Task: estimate the ML-r²SCAN result for the Ta3Al/a-ZrO2 interface, with 4.5 interfacial O atoms per nm² (remark: a learned potential made the glass; this method failed a lab check).
Answer: effective workfunction Φ_eff 3.87 eV

Task: estimate the ML-r²SCAN result for Zr3Sc on amorphous Al2O3 (remark: a learned potential made the glass; this method failed a lab check).
Answer: effective workfunction Φ_eff 3.59 eV

Task: estimate the ML-r²SCAN result for the Ag3Ru/a-HfO2 interface (remark: a learned potential made the glass; this method failed a lab check).
Answer: effective workfunction Φ_eff 4.12 eV

Task: estimate the ML-r²SCAN result for the Nb3Co/a-HfO2 interface (remark: a learned potential made the glass; this method failed a lab check).
Answer: effective workfunction Φ_eff 3.76 eV

Q: What does ML-r²SCAN give for the crystalline Sb3NbC4/a-Al2O3 interface, with 7 interfacial O atoms per nm² (remark: a learned potential made the glass; this method failed a lab check)?
A: The effective workfunction Φ_eff is 4.71 eV.

Q: What does ML-r²SCAN give for the largely disordered Zr3Ca/a-Al2O3 interface, with 7 interfacial O atoms per nm² (remark: a learned potential made the glass; this method failed a lab check)?
A: The effective workfunction Φ_eff is 3.17 eV.

Task: estimate the ML-r²SCAN result for the PbRe/a-HfSiO4 interface, with 4.5 interfacial O atoms per nm² (remark: a learned potential made the glass; this method failed a lab check).
Answer: effective workfunction Φ_eff 4.70 eV

Q: What does ML-r²SCAN give for the ScCo/a-HfO2 interface (remark: a learned potential made the glass; this method failed a lab check)?
A: The effective workfunction Φ_eff is 3.46 eV.